Estimates, from a fitted model

For each compound: ML-estimated index of refraction; ML-estimated linear thermal expansion coefficient [10⁻⁶ K⁻¹]; ML-estimated enthalpy of formation from the elements [eV/atom]; ML-estimated mean atomic volume [Å³/atom]
Gd4Hf3O12, 2.0, 8.1, -3.87, 13.36
KRbPbGe4O10, 1.8, 11.6, -1.91, 15.68
InClO, 1.9, 15.7, -1.70, 19.05
CaCdCO3F2, 1.6, 15.9, -2.47, 11.94
K1.96Na0.04SeO4, 1.5, 37.9, -1.64, 17.10
MgZrF6, 1.4, -1.1, -3.97, 15.60
LaSm3S6, 2.7, 12.3, -2.38, 23.7
K5Cd3Pb4Cl19, 1.8, 29.8, -1.58, 28.0